These calculated values have been blurred a little, so none is exact

We ran approximate HSE06 on C on O's site next to P on Si's site in α-quartz SiO2 (remark: C_O–P_Si(-1) is lower with its parts further apart) and found that its 0/-1 charge-state transition energy above the VBM is 5.09 eV. We ran approximate HSE06 on an interstitial H atom with Si substituting for Ga as its nearest neighbour in CuAu-I ordered InGaAs2 (P-4m2) (an ordered alloy) (remark: Si_Ga–H_i(+2) can rearrange into a lower defect) and found that its fixed-charge binding energy for Si_Ga(+1) + H_i(+1) → Si_Ga–H_i(+2) is 0.01 eV. When interstitial Sb atoms with charge +5 in monoclinic ZrO2 is calculated with approximate HSE06 (remark: r2SCAN's barrier changed by -0.31 eV from the smaller supercell to the larger, so it may not be converged in the cell's size), the migration barrier (along [1 0 1]) is 2.26 eV. When the nearest-neighbour pair of an interstitial Be atom and P on the N sublattice in wurtzite GaN (P63mc) is calculated with approximate HSE06, the binding energy (positive if they attract) (P_N(0) + Be_i(+2) → P_N–Be_i(+2)) is 0.08 eV. We ran approximate HSE06 on the nearest-neighbour configuration of a vacancy on the Al sublattice and substitutional B on the Al site in wurtzite AlN (remark: B_Al–v_Al(+3) can rearrange into a lower defect; the host may rearrange around B_Al–v_Al(+3); B_Al–v_Al can rearrange into a lower defect; v_Al can rearrange into a lower defect) and found that its binding energy (attraction positive) for B_Al(+1) + v_Al(+1) + h⁺ → B_Al–v_Al(+3) is 0.63 eV. When Al on Y's site next to a vacancy of Y in bixbyite Y2O3 is calculated with approximate HSE06 (remark: the host may rearrange around Al_Y–v_Y(-1)), the binding energy for Al_Y(0) + v_Y(-1) → Al_Y–v_Y(-1) is 1.78 eV. When a complex of Ge in place of one Ga atom and Hf replacing a Ga atom in beta-Ga2O3 (C2/m) is calculated with approximate HSE06 (remark: at or just beyond a band edge in HSE06), the CBM-referenced depth of ε(+2/0) is -0.48 eV. When the 0 state of diffusing C interstitials in SiGe (F-43m) (ordered zinc-blende) is calculated with approximate r2SCAN, the rate-limiting migration barrier (in all three dimensions) is 0.48 eV. We ran approximate HSE06 on In occupying one Hf site and one Cu atom in an interstitial position on neighbouring sites in monoclinic HfO2 (remark: the host may rearrange around In_Hf–Cu_i(-3); some electrons of In_Hf–Cu_i(-3) may be the host's own; a lower state of In_Hf–Cu_i(-3) may be missing) and found that its binding energy evaluated at the conduction band's bottom is 0.61 eV. When calcium in place of one lanthanum atom paired with a V_La vacancy in rhombohedral LaAlO3 is calculated with approximate HSE06 (remark: the host may rearrange around Ca_La–v_La(0); Ca_La–v_La(-4) may not be converged), the 0/-4 charge-state transition energy above the VBM is 0.81 eV. We ran approximate HSE06 on the Ga_As-In_Ga pair in zinc-blende GaAs and found that its transition level above valence band (-1/-2) is 1.41 eV. We ran approximate HSE06 on a vacancy of C next to a vacancy of C in 4H-SiC and found that its pair binding energy (v_C(-1) + v_C(0) → v_C–v_C(-1)) is 1.82 eV. We ran approximate HSE06 on Al on Zr's site next to F on O's site in Hf0.5Zr0.5O2 in hafnia's polar orthorhombic form, with Hf and Zr in alternate (001) planes and found that its E_C − ε(0/-1) is 0.04 eV. When the +1 state of substitutional Se on the Si sublattice diffusing with a Si vacancy in Si (diamond-cubic, unpaired electrons: 1) is calculated with approximate r2SCAN (remark: The lowest form's or the saddle's largest moves, in the smaller cell and then in HSE06, add up to over 0.8 Å, so HSE06's value is less sure), the hopping barrier for long-range diffusion (in all three dimensions) is 2.09 eV. When the first-neighbour pair formed by the Hf-on-In substitution and the O vacancy in crystalline InGaZnO4, with Ga and Zn ordered in rows is calculated with approximate HSE06, the energy gain upon Hf_In(+1) + v_O(+2) → Hf_In–v_O(+3) is -0.16 eV. We ran approximate HSE06 on the 1NN complex of an interstitial O atom with the Si_N substitutional defect in β-Si3N4 (remark: Si_N–O_i(+3) can rearrange into a lower defect; the host may rearrange around Si_N–O_i(+3); Si_N–O_i(+1) can rearrange into a lower defect; the host may rearrange around Si_N–O_i(+1); Si_N–O_i can rearrange into a lower defect) and found that its E(+3/+1) − E_VBM is 0.43 eV.